Ba0.5Ca0.5Zr0.25Sn0.75O3/SrTi0.5Zr0.5O3 heterostructure, coherently strained to (001)-oriented Sr0.5Ca0.5Hf0.25Sn0.75O3; an ML model of a dielectric-dependent hybrid + SOC (remark: this method failed a lab check); hole barrier from the first layer into the second: -0.5 eV
KNbO3/Sr0.5Ba0.5TiO3 heterostructure, coherently strained to (001)-oriented BaSn0.25Ti0.75O3; an ML model of a dielectric-dependent hybrid + SOC (remark: this method failed a lab check); hole barrier from the first layer into the second: -0.2 eV
KTaO3/YLuO3 on BiAl0.5Y0.5O3(001); an ML model of a dielectric-dependent hybrid + SOC (remark: this method failed a lab check); hole barrier from the first layer into the second: -0.6 eV
AgNbO3/KTaO3 heterostructure, coherently strained to (001)-oriented SrTiO3; an ML model of a dielectric-dependent hybrid + SOC (remark: this method failed a lab check); hole barrier from the first layer into the second: 1.1 eV
β-In0.5Al0.5GaO3/β-Ga2O3 heterostructure, coherently strained to (010)-oriented β-Al0.25In0.5Ga1.25O3; an ML model of a dielectric-dependent hybrid + SOC (remark: this method failed a lab check); hole barrier from the first layer into the second: 0.1 eV
β-AlGaO3/β-AlGa0.75In0.25O3 heterostructure, coherently strained to (001)-oriented β-Al0.5Ga1.5O3; an ML model of a dielectric-dependent hybrid + SOC (remark: this method failed a lab check); hole barrier from the first layer into the second: 0.0 eV
Pb0.5Sr0.5HfO3/CaSn0.5Hf0.5O3 heterostructure, coherently strained to (001)-oriented CaHfO3; an ML model of a dielectric-dependent hybrid + SOC (remark: this method failed a lab check); hole barrier from the first layer into the second: 1.5 eV
NaSbO3/Y0.5La0.5ScO3 heterostructure, coherently strained to (001)-oriented KTa0.25Sb0.75O3; an ML model of a dielectric-dependent hybrid + SOC (remark: this method failed a lab check); hole barrier from the first layer into the second: -0.7 eV
β-Al0.5Ga1.5O3/β-Al0.5In0.25Ga1.25O3 on β-Al1.5In0.5O3(001); an ML model of a dielectric-dependent hybrid + SOC (remark: this method failed a lab check); hole barrier from the first layer into the second: 0.0 eV
LaAl0.75Sc0.25O3/Ba0.5Sr0.5Hf0.25Ti0.75O3 on PrScO3(001); an ML model of a dielectric-dependent hybrid + SOC (remark: this method failed a lab check); hole barrier from the first layer into the second: -0.1 eV
β-Al0.75In0.5Ga0.75O3/β-Ga2O3 heterostructure, coherently strained to (−201)-oriented β-Al0.25Ga1.75O3; an ML model of a dielectric-dependent hybrid + SOC (remark: this method failed a lab check); hole barrier from the first layer into the second: 0.3 eV
Sr0.5Pb0.5Zr0.25Sn0.75O3/SrSn0.5Hf0.5O3 heterostructure, coherently strained to (001)-oriented AgTaO3; an ML model of a dielectric-dependent hybrid + SOC (remark: this method failed a lab check); hole barrier from the first layer into the second: 1.2 eV
AgNbO3/PbTiO3 heterostructure, coherently strained to (001)-oriented NaSbO3; an ML model of a dielectric-dependent hybrid + SOC (remark: this method failed a lab check); hole barrier from the first layer into the second: -0.2 eV
NaNbO3/YIn0.5Sc0.5O3 heterostructure, coherently strained to (001)-oriented KNbO3; an ML model of a dielectric-dependent hybrid + SOC (remark: this method failed a lab check); hole barrier from the first layer into the second: 0.2 eV
SrGe0.25Hf0.75O3/KTaO3 heterostructure, coherently strained to (001)-oriented K0.5Ag0.5TaO3; an ML model of a dielectric-dependent hybrid + SOC (remark: this method failed a lab check); hole barrier from the first layer into the second: -0.1 eV
BaTi0.25Zr0.75O3/CaZrO3 heterostructure, coherently strained to (001)-oriented SrZrO3; an ML model of a dielectric-dependent hybrid + SOC (remark: this method failed a lab check); hole barrier from the first layer into the second: 0.3 eV
Ba0.5Sr0.5ZrO3/BaZr0.5Sn0.5O3 on GdScO3(001); an ML model of a dielectric-dependent hybrid + SOC (remark: this method failed a lab check); hole barrier from the first layer into the second: 0.2 eV
Pb0.5Ca0.5HfO3/PbTi0.75Hf0.25O3 heterostructure, coherently strained to (001)-oriented SrSn0.25Ti0.75O3; an ML model of a dielectric-dependent hybrid + SOC (remark: this method failed a lab check); hole barrier from the first layer into the second: 0.1 eV
β-In0.5Al1.5O3/β-AlGa0.75In0.25O3 heterostructure, coherently strained to (001)-oriented β-Ga2O3; an ML model of a dielectric-dependent hybrid + SOC (remark: this method failed a lab check); hole barrier from the first layer into the second: -0.1 eV
BaSnO3/Pb0.5Ca0.5ZrO3 heterostructure, coherently strained to (001)-oriented PrScO3; an ML model of a dielectric-dependent hybrid + SOC (remark: this method failed a lab check); hole barrier from the first layer into the second: -1.7 eV
SrHfO3/Ba0.5Sr0.5Zr0.75Sn0.25O3 heterostructure, coherently strained to (001)-oriented KTa0.75Nb0.25O3; an ML model of a dielectric-dependent hybrid + SOC (remark: this method failed a lab check); hole barrier from the first layer into the second: 0.1 eV
LaScO3/PbTiO3 heterostructure, coherently strained to (001)-oriented CaZr0.75Ti0.25O3; an ML model of a dielectric-dependent hybrid + SOC (remark: this method failed a lab check); hole barrier from the first layer into the second: -1.1 eV
AgNb0.25Ta0.75O3/YLu0.5In0.5O3 heterostructure, coherently strained to (001)-oriented LaInO3; an ML model of a dielectric-dependent hybrid + SOC (remark: this method failed a lab check); hole barrier from the first layer into the second: 0.4 eV
Pb0.5Ba0.5TiO3/SrSn0.25Hf0.75O3 heterostructure, coherently strained to (001)-oriented CaTiO3; an ML model of a dielectric-dependent hybrid + SOC (remark: this method failed a lab check); hole barrier from the first layer into the second: 1.7 eV
KTa0.25Sb0.75O3/KTa0.75Sb0.25O3 on KTaO3(001); an ML model of a dielectric-dependent hybrid + SOC (remark: this method failed a lab check); hole barrier from the first layer into the second: -0.1 eV
Ba0.5Ca0.5Hf0.25Sn0.75O3/BiScO3 heterostructure, coherently strained to (001)-oriented KTaO3; an ML model of a dielectric-dependent hybrid + SOC (remark: this method failed a lab check); hole barrier from the first layer into the second: -1.6 eV
NaSbO3/LaGaO3 heterostructure, coherently strained to (001)-oriented SrTiO3; an ML model of a dielectric-dependent hybrid + SOC (remark: this method failed a lab check); hole barrier from the first layer into the second: -0.7 eV
LaScO3/SrHf0.25Ge0.75O3 on SrTiO3(001); an ML model of a dielectric-dependent hybrid + SOC (remark: this method failed a lab check); hole barrier from the first layer into the second: 0.2 eV
NaTaO3/KSb0.5Ta0.5O3 heterostructure, coherently strained to (001)-oriented PbTiO3; an ML model of a dielectric-dependent hybrid + SOC (remark: this method failed a lab check); hole barrier from the first layer into the second: 0.3 eV
NaTaO3/KSb0.5Ta0.5O3 heterostructure, coherently strained to (001)-oriented K0.5Na0.5Ta0.5Nb0.5O3; an ML model of a dielectric-dependent hybrid + SOC (remark: this method failed a lab check); hole barrier from the first layer into the second: 0.3 eV
SrGeO3/SrHfO3 heterostructure, coherently strained to (001)-oriented KTa0.5Nb0.5O3; an ML model of a dielectric-dependent hybrid + SOC (remark: this method failed a lab check); hole barrier from the first layer into the second: 0.5 eV
β-Al1.5In0.25Ga0.25O3/β-AlGaO3 heterostructure, coherently strained to (−201)-oriented β-Al1.5Ga0.5O3; an ML model of a dielectric-dependent hybrid + SOC (remark: this method failed a lab check); hole barrier from the first layer into the second: 0.1 eV